Estimated by a model fitted to DFT

Crystal	Theory	Interface separation energy [J/m2]
P4/mmm SrNb4O6(001)/Im-3m Ir3Ge7(100) interface	surrogate r2SCAN+rVV10	1.55